Calculated results with some random noise added

Formula & Symmetry & Case & Functional & Remark & Result \\
\hline
ferroelectric orthorhombic HfO$_{2}$ & - & magnesium–titanium complex (Mg$_{\mathrm{Hf}}$–Ti$_{\mathrm{Hf}}$) & approximate HSE & the host may rearrange around Mg_Hf–Ti_Hf(0); the host may rearrange around Mg_Hf(0) & pairing energy (Mg$_{\mathrm{Hf}}$[0] + Ti$_{\mathrm{Hf}}$[0] -> (Mg$_{\mathrm{Hf}}$–Ti$_{\mathrm{Hf}}$)[0], positive means attraction) 0.58 eV \\
4H-SiC & P63mc & C on Si's site next to N on C's site & approximate HSE & - & pairing energy (C$_{\mathrm{Si}}$[0] + N$_{\mathrm{C}}$[1+] + 2 e⁻ -> (C$_{\mathrm{Si}}$–N$_{\mathrm{C}}$)[1-], positive means attraction) 1.46 eV \\
diamond cubic Si & Fd-3m & Al on Si's site next to B on Si's site & approximate HSE & Al_Si–B_Si(0) may not be converged & pairing energy (Al$_{\mathrm{Si}}$[1-] + B$_{\mathrm{Si}}$[1-] + 2 h⁺ -> (Al$_{\mathrm{Si}}$–B$_{\mathrm{Si}}$)[0], positive means attraction) 0.35 eV \\
2H-AlN & - & zirconium–hydrogen complex (Zr$_{\mathrm{Al}}$–H$_{\mathrm{i}}$) & approximate HSE & - & pairing energy (Zr$_{\mathrm{Al}}$[1+] + H$_{\mathrm{i}}$[1+] -> (Zr$_{\mathrm{Al}}$–H$_{\mathrm{i}}$)[2+], positive means attraction) -0.37 eV \\
monoclinic ordered Hf$_{0.5}$Zr$_{0.5}$O$_{2}$ & Pc & fluorine–vacancy complex (F$_{\mathrm{O}}$–V$_{\mathrm{Hf}}$), chemically ordered alloy & approximate HSE & F_O–v_Hf(+1) can rearrange into a lower defect; the host may rearrange around F_O–v_Hf(+1); F_O–v_Hf can rearrange into a lower defect; v_Hf(0) can rearrange into a lower defect; the host may rearrange around v_Hf(0); v_Hf can rearrange into a lower defect & pairing energy (F$_{\mathrm{O}}$[1+] + V$_{\mathrm{Hf}}$[0] -> (F$_{\mathrm{O}}$–V$_{\mathrm{Hf}}$)[1+], positive means attraction) 0.51 eV \\
α-quartz SiO2 & P3221 & vacancy of O next to a vacancy of O & approximate HSE & v_O–v_O(+4) may not be converged & pairing energy (V$_{\mathrm{O}}$[2+] + V$_{\mathrm{O}}$[2+] -> (V$_{\mathrm{O}}$–V$_{\mathrm{O}}$)[4+], positive means attraction) 0.52 eV \\
alpha-Al2O3 & R-3c & F on O's site next to Y on Al's site & approximate HSE & - & pairing energy (neutral defects, positive means attraction) 0.88 eV \\
monoclinic InGaZnO$_{4}$ (indium gallium zinc oxide) & P2/m & hafnium–lithium complex (Hf$_{\mathrm{In}}$–Li$_{\mathrm{Zn}}$), chemically ordered alloy & approximate HSE & - & pairing energy (Hf$_{\mathrm{In}}$[1+] + Li$_{\mathrm{Zn}}$[1-] -> (Hf$_{\mathrm{In}}$–Li$_{\mathrm{Zn}}$)[0], positive means attraction) 0.13 eV \\
wurtzite GaN & P63mc & Ca on Ga's site next to Li on Ga's site & approximate HSE & - & pairing energy (Ca$_{\mathrm{Ga}}$[1-] + Li$_{\mathrm{Ga}}$[2-] -> (Ca$_{\mathrm{Ga}}$–Li$_{\mathrm{Ga}}$)[3-], positive means attraction) -1.3 eV \\
monoclinic ZrO$_{2}$ & P2$_{1}$/c & calcium–silicon complex (Ca$_{\mathrm{Zr}}$–Si$_{\mathrm{Zr}}$) & approximate HSE & - & pairing energy (Ca$_{\mathrm{Zr}}$[2-] + Si$_{\mathrm{Zr}}$[0] -> (Ca$_{\mathrm{Zr}}$–Si$_{\mathrm{Zr}}$)[2-], positive means attraction) 0.73 eV \\
zinc blende GaAs & F$\bar{4}$3m & silicon–lithium complex (Si$_{\mathrm{As}}$–Li$_{\mathrm{i}}$) & approximate HSE & - & pairing energy (E$_{F}$ at the VBM, positive means attraction) 0.41 eV \\
zinc blende InP & - & silicon–vacancy complex (Si$_{\mathrm{In}}$–V$_{\mathrm{P}}$) & approximate HSE & - & pairing energy (Si$_{\mathrm{In}}$[1+] + V$_{\mathrm{P}}$[1-] -> (Si$_{\mathrm{In}}$–V$_{\mathrm{P}}$)[0], positive means attraction) -0.13 eV \\
β-Si$_{3}$N$_{4}$ & - & carbon–phosphorus complex (C$_{\mathrm{N}}$–P$_{\mathrm{Si}}$) & approximate HSE & - & pairing energy (C$_{\mathrm{N}}$[1-] + P$_{\mathrm{Si}}$[1+] -> (C$_{\mathrm{N}}$–P$_{\mathrm{Si}}$)[0], positive means attraction) 1.71 eV \\
C-type Y$_{2}$O$_{3}$ & - & germanium–nitrogen complex (Ge$_{\mathrm{Y}}$–N$_{\mathrm{O}}$) & approximate HSE & Ge_Y–N_O(+5) may not be converged & pairing energy (Ge$_{\mathrm{Y}}$[1+] + N$_{\mathrm{O}}$[4+] -> (Ge$_{\mathrm{Y}}$–N$_{\mathrm{O}}$)[5+], positive means attraction) 0.21 eV \\